* Pd(001)/ZrSiO4(101) interface: ML-r²SCAN+rVV10 with HSE06 band edges n-type Schottky barrier 3.60 eV
* F6RhSr in Fm-3m: ML-r2SCAN hole effective mass 9.9 m_e